# Estimates from a network trained on simulations for known or invented materials (not first-principles results)

At the ML-DFT (r2SCAN) level, RhPt₁₂Co₃ (P4/mmm) shows an ε_2^inter(0.75 eV) of 72.
According to ML-DFT (r2SCAN), ReCuC (P4/mmm) has an ε_2^inter(0.75 eV) of 22.9.